| formula | space group | case | theory | result |
|---|---|---|---|---|
| Ge1 Sr3 Te4 | Pmn2_1 | - | ML-r2SCAN+rVV10 | average lattice thermal conductivity κ_L at 300 K without isotope scattering (Boltzmann transport equation, r2SCAN) 1.09 W/m·K |
| B2 C1 S4 Tl2 | R3 | - | ML-DFT (r2SCAN) | average lattice thermal conductivity κ_L at 300 K without isotope scattering (Boltzmann transport equation, r2SCAN) 0.57 W/m·K |
| Cs2 Hg3 S3 Se2 | Pbcn | temperature: 300 | ML-DFT (r2SCAN) | average lattice thermal conductivity κ_L at 300 K without isotope scattering (Boltzmann transport equation, r2SCAN) 0.37 W/m·K |
| KNdZnTe3 | Cmcm | at 300 K | ML-r2SCAN+rVV10 | isotopically pure lattice thermal conductivity 0.90 W/m·K |